Output of a DFT surrogate for known or invented materials (not first-principles results):

TiHf3N5 (space group Cmc21, orthorhombic) / ML-r2SCAN / elastic modulus 367 GPa